Estimates only: a machine-learned model predicted what each named method would give, and no value below is a calculation or measurement. Some random noise has been added.

The predicted cluster binding energy (isolated neutral vacancy and dopants minus the neutral cluster) for a dopant-vacancy complex of composition Ge2N2V in Si, using ML-HSE06, is 6.1 eV.
The predicted binding energy (positive if they attract) (between neutral defects) for the (Na<sub>Si</sub>–Al<sub>Si</sub>) defect complex in diamond cubic elemental silicon, using ML-HSE06, is 1.1 eV.
The ML-HSE06 result for the Eb (isolated defects minus complex) for neutral defects of the P_{O}–Te_{O} pair in cassiterite (stannic oxide) is 1.84 eV.
As for In(101) on TiSi(001) with 0.67 ML of hydrogen trapped beneath the film (remark: this method has passed no lab check, and failed one on pairs that react), the interfacial work of separation (both surfaces relaxed, impurity retained by the one that binds it more strongly) with ML-r2SCAN+rVV10 comes out at 1.3 J/m².
At the ML-r²SCAN level, the interface segregation energy (referenced to the dopant inside the semiconductor, negative if the best interface site attracts it) for the Hf_i defect at the interface between Pt₂Ge and Si(100) (remark: an idealized interface) is -3.32 eV.
If ML-HSE06 is used for interstitial carbon held at a monovacancy with one N substituted in its first shell in Si-I, the resulting trap binding energy (last interstitial only, all species neutral, positive if trapped) is about 4.9 eV.
For a nearest-neighbor Ruᵢ–C_B pair in zinc-blende boron arsenide, we find the ML-HSE06 complex binding energy (neutral defects, > 0 is attractive) to be 0.3 eV.
The table lists the ML-r²SCAN segregation energy (negative when the best interface site is more stable than a site inside the semiconductor) for one nickel atom in an interstitial position at the interface of a-TiO₂ on Si(100) (remark: an idealized interface; a learned potential made the glass) as about -0.3 eV.
Question: For the bismuth-on-Si substitution at the interface of Si(110) with an overlayer of TiPt₃ (relaxed from COD 1539263) (remark: an idealized interface), what is the segregation energy (final minus initial energy as the dopant leaves the semiconductor interior for the best interface site) in ML-r²SCAN? Answer: -1.63 eV.
Method: ML-HSE06; property: E_bind (neutral defects, positive = bound); structure: a defect pair of a substitutional Ti impurity and a substitutional La impurity in diamond cubic elemental silicon; value: about 2.80 eV.
Within the ML-HSE06 approximation, the E_bind (neutral pair from neutral constituents, energy cost of separating the pair) for the Au–S complex (Au_Zn–S_O) in wurtzite ZnO takes the value 1.0 eV.
Note that the ML-r²SCAN relaxed work of adhesion for Pb(111) deposited over 2.7 chlorine atoms per square nanometre on RuB₂(110) (remark: not checked against measurements) is 0.5 J/m².
